Calculated results with some random noise added

Crystal; Symmetry; System; Theory; Remark; Result
monoclinic HfO2; -; Si on Hf's site next to Y on Hf's site; approximate HSE06; "some electrons of Si_Hf–Y_Hf(-3) may be the host's own; some electrons of Si_Hf(-2) may be the host's own"; binding energy (positive if they attract) (Si_Hf(-2) + Y_Hf(-1) → Si_Hf–Y_Hf(-3)) -0.07 eV
monoclinic ZrO2; -; C on O's site next to Y on Zr's site; approximate HSE06; -; (0/-1) level measured from the valence band maximum 3.55 eV
wurtzite GaN; -; P at a site normally held by N and substitutional P on the N site side by side; approximate HSE06; -; pair binding energy (P_N(0) + P_N(0) → P_N–P_N(0)) -0.26 eV
HfZrO4; Pc; single Sr atom replacing Hf with F at a site normally held by O as its nearest neighbour, an ordered alloy; approximate HSE06; the host may rearrange around F_O–Sr_Hf(+1); pair binding energy at total charge +1 0.89 eV